Surrogate-model predictions

monoclinic BiO$_2$ (111) grown on tetragonal Cs$_2$HgO$_2$ (101) by estimated r2SCAN+rVV10 -> ideal work of separation (W$_{sep}$) 0.5 J m⁻²
tetragonal NbP (001) grown on tetragonal Pr$_2$O$_2$Te (103) by estimated r2SCAN+rVV10 (remark: this method failed a lab check: work of separation) -> ideal work of separation (W$_{sep}$) 2.1 J m⁻²